According to ML-HSE06, amorphous Si36Y28La23Ti13 oxide (remark: a learned potential made the glass) has a predicted gap with tail states of 4.88 eV.

According to ML-r²SCAN, amorphous Sr60Si40 oxynitride with 9% N (remark: a learned potential made the glass) has a predicted gap with tail states of 3.27 eV.

According to ML-HSE06, melt-quenched amorphous SiTaTiOxNy (Si:Ta:Ti = 81:14:5, O:N = 65:35) (remark: a learned potential made the glass) has a predicted gap with tail states of 3.21 eV.

According to ML-r2SCAN+D3, melt-quenched amorphous Ga0.12P0.18Se0.7 (remark: a learned potential made the glass) has a predicted gap without tail states of 1.45 eV.

According to ML-r²SCAN, melt-quenched amorphous AlScOxNy (Al:Sc = 95:5, O:N = 90:10) (remark: a learned potential made the glass) has a predicted gap with tail states of 3.51 eV.

According to ML-r2SCAN+D3, melt-quenched amorphous Ge0.07Si0.14As0.3Se0.49 (remark: a learned potential made the glass) has a predicted gap without tail states of 1.77 eV.

At the ML-HSE06 level, amorphous S25As8Ge7Se60 (remark: a learned potential made the glass) shows a predicted gap without tail states of 2.47 eV.

At the ML-r²SCAN level, melt-quenched amorphous Si0.6Mg0.29Sr0.11O1.6 (remark: a learned potential made the glass) shows a predicted gap with tail states of 4.37 eV.

According to ML-HSE06, melt-quenched amorphous Ge0.63Al0.37O1.815 (remark: a learned potential made the glass) has a predicted gap with tail states of 4.72 eV.

According to ML-HSE06, amorphous Si64Mg30La6 oxynitride with 28% N (remark: a learned potential made the glass) has a predicted gap with tail states of 4.45 eV.

According to ML-HSE06, melt-quenched amorphous Ga0.11Ge0.54Te0.19S0.16 (remark: a learned potential made the glass) has a predicted gap without tail states of 1.55 eV.

According to ML-HSE06, amorphous As92Sr8 oxynitride with 29% N (remark: a learned potential made the glass) has a predicted gap with tail states of 3.29 eV.

At the ML-r²SCAN level, melt-quenched amorphous Ta0.92Sc0.08O2.42 (remark: a learned potential made the glass) shows a predicted gap with tail states of 3.56 eV.

According to ML-r2SCAN+D3, amorphous As41Ge20Te39 (remark: a learned potential made the glass) has a predicted gap without tail states of 1.07 eV.

At the ML-r²SCAN level, melt-quenched amorphous SiYLaOxNy (Si:Y:La = 70:21:9, O:N = 61:39) (remark: a learned potential made the glass) shows a predicted gap with tail states of 3.42 eV.

According to ML-HSE06, melt-quenched amorphous 86.4SiO2–10.2Al2O3–3.4Y2O3 (mol%) (remark: a learned potential made the glass) has a predicted gap with tail states of 6.00 eV.

At the ML-r2SCAN+D3 level, amorphous As30Si12S58 (remark: a learned potential made the glass) shows a predicted gap without tail states of 2.31 eV.

At the ML-HSE06 level, melt-quenched amorphous Si0.13Te0.33Se0.4S0.14 (remark: a learned potential made the glass) shows a predicted gap without tail states of 1.84 eV.

At the ML-HSE06 level, melt-quenched amorphous As0.17Se0.83 (remark: a learned potential made the glass) shows a predicted gap without tail states of 2.16 eV.

At the ML-r²SCAN level, melt-quenched amorphous SrSiTiOxNy (Sr:Si:Ti = 44:42:14, O:N = 82:18) (remark: a learned potential made the glass) shows a predicted gap with tail states of 2.85 eV.

At the ML-r²SCAN level, amorphous Si45Al34Ta21 oxide (remark: a learned potential made the glass) shows a predicted gap with tail states of 3.79 eV.

According to ML-HSE06, a-SiO₂-Ta₂O₅ (25 mol% Ta₂O₅, balance SiO₂) (remark: a learned potential made the glass) has a predicted gap with tail states of 5.19 eV.

According to ML-HSE06, amorphous Sb18Ge9S48Te25 (remark: a learned potential made the glass) has a predicted gap without tail states of 1.81 eV.

At the ML-HSE06 level, melt-quenched amorphous Mg0.66Ge0.26Sc0.08O1.3 (remark: a learned potential made the glass) shows a predicted gap with tail states of 4.60 eV.